Predictions of a model fitted to DFT (not simulated directly):

We ran ML-r2SCAN+rVV10 with HSE06 band edges on a cubic sodium(110)/cubic neodymium nitride (100) stack (remark: this method failed a lab check; 4f levels left out) and found that its electron barrier is -0.5 eV.
When a tetragonal trinickel phosphide (110)/trigonal Mg3Nb6O11(01-12) stack is calculated with ML-r2SCAN+rVV10 with HSE06 band edges (remark: this method failed a lab check), the electron barrier is 0.7 eV.
We ran ML-r2SCAN+rVV10 with HSE06 band edges on a cubic gadolinium antimonide (100)/rhombohedral neodymium aluminate (01-12) stack (remark: this method failed a lab check; 4f levels left out) and found that its electron barrier is 2.2 eV.
When a monoclinic Nb2Se(100)/tetragonal Ba2HfS4(001) stack is calculated with ML-r2SCAN+rVV10 with HSE06 band edges (remark: this method failed a lab check), the electron barrier is -0.5 eV.
We ran ML-r2SCAN+rVV10 with HSE06 band edges on a cubic Ta3Al2C(110)/tetragonal tin(IV) fluoride (001) stack (remark: this method failed a lab check) and found that its electron barrier is 0.0 eV.
When a tetragonal cobalt distannide (101)/GdTaS4(001) [P2/c] stack is calculated with ML-r2SCAN+rVV10 with HSE06 band edges (remark: this method failed a lab check; 4f levels left out), the electron barrier is 0.2 eV.
When Fm-3m Ni(100) on P63/mmc MoSe2(0001) is calculated with ML-r2SCAN+rVV10 with HSE06 band edges (remark: this method failed a lab check), the electron barrier is 0.6 eV.
We ran ML-r2SCAN+rVV10 with HSE06 band edges on a cubic palladium diantimonide (100)/tetragonal silver gallium selenide (101) stack (remark: this method failed a lab check) and found that its electron barrier is 0.6 eV.